Properties predicted by machine learning for materials that may not exist:

crystal & symmetry & case & functional & remark & result \\
\hline
1L ZrNCl supported on Nb2CS2 & - & - & ML-r²SCAN+rVV10 & - & unrelaxed work of separation 0.25 J/m² \\
gurimite (Ba3V2O8) & - & (0001) facet & ML-r²SCAN+rVV10 & - & ionization potential 4.65 eV \\
BiAs & I-4m2 & - & ML-DFT (r2SCAN) & - & electronic permittivity 28.5 \\
NiTe2 & P63/mmc & neutral Te vacancy, Te-rich & ML-r²SCAN+rVV10 & - & formation energy 1.39 eV \\
Al3Sc (111) on a SrO (110) substrate & - & - & ML-r²SCAN+rVV10 with HSE06 band edges & - & electron barrier 0.86 eV \\
ZrTi2Nb & Pmma & - & ML-DFT (r2SCAN) & - & bulk modulus 112 GPa \\
Ta2CrTe2Se2 & P4mm & - & ML-r²SCAN+rVV10 & without LO-TO splitting & highest zone-center phonon frequency 269 cm⁻¹ \\
La (001) on a V-terminated V3Si (111) substrate & - & - & ML-r²SCAN+rVV10 & this method failed a lab check & work of separation 2.70 J/m² \\
CoY metallic glass (atomic ratio Co:Y = 97:3) & - & - & ML-DFT (r2SCAN) & a learned potential made the glass & formation energy 0.08 eV/atom \\
ScAlN2 & Pmc21 & O on N's site & ML-r²SCAN with HSE06 band edges & further charges may be stable & transition level above valence band (+1/0) 3.55 eV \\
R-3m NaTmS2(10-11) on I41/a AgTcO4(112) & - & - & ML-r²SCAN+rVV10 with HSE06 band edges & 4f levels left out & valence offset (film less substrate) 1.53 eV \\
1L WSSe (Se side down) supported on AuIn2 (111) & - & - & ML-r²SCAN+rVV10 with HSE06 band edges & this method failed a lab check & electron barrier 0.87 eV \\
interface of In0.1875Al0.8125Sb with Zn0.9375Mg0.0625Te grown on GaSb(001) & - & - & ML-HSE06 with spin–orbit coupling & this method failed a lab check & electron barrier from the first layer into the second 0.07 eV \\
Zr4NbCo5 & P4/mmm & - & ML-r²SCAN, quasi-harmonic to first order & - & mean linear thermal expansion at 300 K by r2SCAN 7.4 10⁻⁶/K \\
ordered Rb0.4Li0.6BiTe2 & P2_1/c & 300 K & ML-DFT (r2SCAN) & - & isotopically pure lattice thermal conductivity 0.54 W/(m K) \\
monolayer GaS on PdTe2 & - & - & ML-r²SCAN+rVV10 with HSE06 band edges & this method failed a lab check & electron barrier 1.12 eV \\